Machine-learning estimates, not calculations

LuRh2(100)/ZnSnF6(01-12) by ML-r2SCAN+rVV10 (remark: this method failed a lab check: work of separation) => interfacial work of separation 3.43 J/m^2
P3121 IrGe4(10-10) on Fm-3m Al(100) by ML-r2SCAN+rVV10 => interfacial work of separation 1.97 J/m^2
hexagonal Co(0001)/Sn(100) by ML-r2SCAN+rVV10 => interfacial work of separation 2.74 J/m^2
Hf5Te4(110)/YAg(110) by ML-r2SCAN+rVV10 => interfacial work of separation 1.55 J/m^2
RhSi(111)/Mo3Si(111) by ML-r2SCAN+rVV10 => interfacial work of separation 5.06 J/m^2
Ti2O(0001)/CoAl(110) by ML-r2SCAN+rVV10 => interfacial work of separation 4.77 J/m^2
WSe2(0001)/SiS2(010) by ML-r2SCAN+rVV10 => interfacial work of separation 0.23 J/m^2
BaAg5(0001)/MgBr2(0001) by ML-r2SCAN+rVV10 (remark: this method failed a lab check: work of separation) => interfacial work of separation 0.38 J/m^2
BaMoO3(100)/Ag2ZnSnS4(110) by ML-r2SCAN+rVV10 (remark: this method failed a lab check: work of separation) => interfacial work of separation 1.31 J/m^2
K3AuO(100)/YNbO4(010) by ML-r2SCAN+rVV10 => interfacial work of separation 0.47 J/m^2
SrNbO3(010)/ScPt3(100) by ML-r2SCAN+rVV10 => interfacial work of separation 3.16 J/m^2
Mo2C(010)/MoSi2(001) by ML-r2SCAN+rVV10 => interfacial work of separation 4.14 J/m^2
Ni3P(110)/ScNi2(111) by ML-r2SCAN+rVV10 => interfacial work of separation 3.59 J/m^2
PbSb2O6(11-20)/SiC(111)B [F-43m] by ML-r2SCAN+rVV10 => interfacial work of separation 3.39 J/m^2
TiAl(110)/VP(10-10) by ML-r2SCAN+rVV10 => interfacial work of separation 3.18 J/m^2
CoGa(110)/BaSrTi2O6(100) [perovskite (110)] by ML-r2SCAN+rVV10 (remark: this method failed a lab check: work of separation) => interfacial work of separation 1.09 J/m^2
Zr3Al3C5(0001)/LaCu2(0001) by ML-r2SCAN+rVV10 => interfacial work of separation 2.86 J/m^2
SrSn(001)/PaN(111) by ML-r2SCAN+rVV10 => interfacial work of separation 1.86 J/m^2
Ca3Ti2O7(100)/Sr2TiO4(001) by ML-r2SCAN+rVV10 => interfacial work of separation 1.85 J/m^2
NiAl(110)/MoSi2(101) by ML-r2SCAN+rVV10 => interfacial work of separation 3.58 J/m^2
GaP(100)/rhombohedral MoS2(0001) by ML-r2SCAN+rVV10 => interfacial work of separation 0.3 J/m^2
TbMg(110)/B13C2(01-12) by ML-r2SCAN+rVV10 => interfacial work of separation 3.64 J/m^2
Re(0001)/Mg(0001) by ML-r2SCAN+rVV10 => interfacial work of separation 2.81 J/m^2
Cu2MgSiSe4(110)/Ag3PSe4(110) by ML-r2SCAN+rVV10 => interfacial work of separation 0.65 J/m^2